Surrogate-model predictions

We ran ML-predicted r2SCAN+rVV10 on YAg(110) [Pm$\bar{3}$m] with an YIr$_{2}$(111) [Fd$\bar{3}$m] overlayer and found that its work per unit area to separate the interface into two free surfaces is 2.89 J m⁻².

We ran ML-predicted r2SCAN+rVV10 on Sr$_{2}$ZnN$_{2}$(001) [I4/mmm] with a Hf$_{2}$Te(001) [C2/m] overlayer (remark: this method failed a lab check: work of separation) and found that its work per unit area to separate the interface into two free surfaces is 1.35 J m⁻².

We ran ML-predicted r2SCAN+rVV10 on LaZn(110) [Pm$\bar{3}$m] with a Rh(111) [Fm$\bar{3}$m] overlayer and found that its work per unit area to separate the interface into two free surfaces is 3.91 J m⁻².

When P63/mmc Co(0001) on I41/amd Sn(100) is calculated with ML-predicted r2SCAN+rVV10, the work per unit area to separate the interface into two free surfaces is 2.74 J m⁻².

We ran ML-predicted r2SCAN+rVV10 on R-3m B13C2(0001) on Pnna BiTaO4(100) (remark: this method failed a lab check: work of separation) and found that its work per unit area to separate the interface into two free surfaces is 2.76 J m⁻².

We ran ML-predicted r2SCAN+rVV10 on WSe$_{2}$(0001) [P6$_{3}$/mmc] with a NdGa$_{2}$(0001) [P6/mmm] overlayer (remark: this method failed a lab check: work of separation) and found that its work per unit area to separate the interface into two free surfaces is 1.11 J m⁻².

When AlInN$_{2}$(010) [Pmc2$_{1}$] [wurtzite (10-10)] with an Ag$_{2}$BaS$_{2}$(10$\bar{1}$1) [P$\bar{3}$m1] overlayer is calculated with ML-predicted r2SCAN+rVV10, the work per unit area to separate the interface into two free surfaces is 1.06 J m⁻².

When Hf$_{5}$Si$_{3}$(10$\bar{1}$0) [P6$_{3}$/mcm] with a NbIr$_{3}$(110) [Pm$\bar{3}$m] overlayer is calculated with ML-predicted r2SCAN+rVV10, the work per unit area to separate the interface into two free surfaces is 6.01 J m⁻².

We ran ML-predicted r2SCAN+rVV10 on Ca$_{4}$Sb$_{2}$O(001) [I4/mmm] with an AgI(100) [F$\bar{4}$3m] overlayer and found that its work per unit area to separate the interface into two free surfaces is 0.66 J m⁻².

When P63/mcm Hf5Ge3(0001) on Fm-3m Cu(100) is calculated with ML-predicted r2SCAN+rVV10, the work per unit area to separate the interface into two free surfaces is 3.48 J m⁻².

We ran ML-predicted r2SCAN+rVV10 on YCu$_{5}$(0001) [P6/mmm] with a PaN(100) [Fm$\bar{3}$m] overlayer and found that its work per unit area to separate the interface into two free surfaces is 2.17 J m⁻².

When Nb$_{3}$Pt(100) [Pm$\bar{3}$n] with a Cr$_{2}$AlC(0001) [P6$_{3}$/mmc] overlayer is calculated with ML-predicted r2SCAN+rVV10, the work per unit area to separate the interface into two free surfaces is 5 J m⁻².

When Ni$_{3}$Si(100) [Pm$\bar{3}$m] with a Hf$_{3}$Ge$_{2}$(110) [P4/mbm] overlayer is calculated with ML-predicted r2SCAN+rVV10, the work per unit area to separate the interface into two free surfaces is 4.64 J m⁻².

We ran ML-predicted r2SCAN+rVV10 on Pm-3m BaNbO3(110) on Fd-3m LaNi2(110) and found that its work per unit area to separate the interface into two free surfaces is 1.8 J m⁻².

When PbO(100) [Pbcm] with a Ta$_{3}$AlC$_{2}$(0001) [P6$_{3}$/mmc] overlayer is calculated with ML-predicted r2SCAN+rVV10 (remark: this method failed a lab check: work of separation), the work per unit area to separate the interface into two free surfaces is 1.14 J m⁻².

When Pmc21 InGaN2(100) [wurtzite (11-20)] on Fm-3m PbS(110) is calculated with ML-predicted r2SCAN+rVV10, the work per unit area to separate the interface into two free surfaces is 0.92 J m⁻².

When ZnTe(111)B [F$\bar{4}$3m] with a Ta$_{2}$Si(112) [I4/mcm] overlayer is calculated with ML-predicted r2SCAN+rVV10 (remark: this method failed a lab check: work of separation), the work per unit area to separate the interface into two free surfaces is 1.68 J m⁻².

When ScAl$_{3}$(111) [Pm$\bar{3}$m] with a Ti$_{3}$Ge(101) [I$\bar{4}$] overlayer is calculated with ML-predicted r2SCAN+rVV10, the work per unit area to separate the interface into two free surfaces is 2.9 J m⁻².

We ran ML-predicted r2SCAN+rVV10 on Mo$_{2}$B(001) [I4/mcm] with a La(100) [Fm$\bar{3}$m] overlayer and found that its work per unit area to separate the interface into two free surfaces is 3.03 J m⁻².

We ran ML-predicted r2SCAN+rVV10 on LaPb$_{3}$(110) [Pm$\bar{3}$m] with a Co(110) [Fm$\bar{3}$m] overlayer and found that its work per unit area to separate the interface into two free surfaces is 2.57 J m⁻².

We ran ML-predicted r2SCAN+rVV10 on TiAl(101) on a Ga$_{2}$O$_{3}$(100) (β-gallia structure) substrate (remark: this method failed a lab check: a work of adhesion's change between two substrates) and found that its reversible work per unit area to separate the interface into two free surfaces is 1.29 J m⁻².

When LiTl(110) [Pm$\bar{3}$m] with an YSi$_{2}$(11$\bar{2}$0) [P6/mmm] overlayer is calculated with ML-predicted r2SCAN+rVV10, the work per unit area to separate the interface into two free surfaces is 1.06 J m⁻².

When Ti$_{2}$AlC(0001) [P6$_{3}$/mmc] with a Ba$_{3}$SnO(110) [Pm$\bar{3}$m] overlayer is calculated with ML-predicted r2SCAN+rVV10, the work per unit area to separate the interface into two free surfaces is 1.46 J m⁻².

When LaAlO$_{3}$(11$\bar{2}$0) [R$\bar{3}$c] with a GeTe(11$\bar{2}$0) [R3m] overlayer is calculated with ML-predicted r2SCAN+rVV10, the work per unit area to separate the interface into two free surfaces is 0.71 J m⁻².

When Pd$_{7}$Se$_{4}$(010) [P2$_{1}$2$_{1}$2] with a Pt$_{2}$Si(112) [I4/mmm] overlayer is calculated with ML-predicted r2SCAN+rVV10, the work per unit area to separate the interface into two free surfaces is 2.36 J m⁻².

We ran ML-predicted r2SCAN+rVV10 on SrF$_{2}$(111) [Fm$\bar{3}$m] with a Co$_{2}$B(110) [I4/mcm] overlayer (remark: this method failed a lab check: work of separation) and found that its work per unit area to separate the interface into two free surfaces is 1.19 J m⁻².

We ran ML-predicted r2SCAN+rVV10 on Pm-3m HfRu(110) on Fd-3m LaRh2(110) and found that its work per unit area to separate the interface into two free surfaces is 3.76 J m⁻².

When ScPd$_{3}$(111) [Pm$\bar{3}$m] with a Ta$_{2}$GaC(0001) [P6$_{3}$/mmc] overlayer is calculated with ML-predicted r2SCAN+rVV10, the work per unit area to separate the interface into two free surfaces is 4.39 J m⁻².

When HfTe$_{2}$(0001) [P$\bar{3}$m1] with a HfB$_{12}$(111) [Fm$\bar{3}$m] overlayer is calculated with ML-predicted r2SCAN+rVV10, the work per unit area to separate the interface into two free surfaces is 0.5 J m⁻².

We ran ML-predicted r2SCAN+rVV10 on Pnma PtSi(101) on Pa-3 PdAs2(111) and found that its work per unit area to separate the interface into two free surfaces is 2.19 J m⁻².

We ran ML-predicted r2SCAN+rVV10 on BaMg$_{2}$P$_{2}$(0001) [P$\bar{3}$m1] with an Ir(111) [Fm$\bar{3}$m] overlayer (remark: this method failed a lab check: work of separation) and found that its work per unit area to separate the interface into two free surfaces is 2.24 J m⁻².

We ran ML-predicted r2SCAN+rVV10 on Pnma ZrPtGe(001) on P-3m1 NiTe2(0001) and found that its work per unit area to separate the interface into two free surfaces is 1.68 J m⁻².